Estimated by a model fitted to DFT

Fm-3m ScSe(100) on Cmcm NiB(010); ML-estimated r2SCAN+rVV10; interfacial work of separation 1.67 J m-2
film of pentatantalum trisilicide (110) on titanium ditelluride (0001); ML-estimated r2SCAN+rVV10; interfacial work of separation 1.82 J m-2
Fm-3m Au(100) on R-3m B13C2(0001); ML-estimated r2SCAN+rVV10; interfacial work of separation 2.76 J m-2
Au(001) on MgWO4(010) (wolframite structure); ML-estimated r2SCAN+rVV10 (remark: this method failed a lab check: a work of adhesion's change between two substrates); interfacial work of separation 0.57 J m-2
P42/mnm TiO2(100) on P4/nmm NdOCl(001); ML-estimated r2SCAN+rVV10; interfacial work of separation 0.38 J m-2
Fm-3m K2Te(110) on F-43m CdTe(110); ML-estimated r2SCAN+rVV10; interfacial work of separation 0.43 J m-2
film of MgPd(110) on LaMg2(100); ML-estimated r2SCAN+rVV10; interfacial work of separation 1.94 J m-2
film of V3Ge(110) on Zr2InN(10-10); ML-estimated r2SCAN+rVV10; interfacial work of separation 2.92 J m-2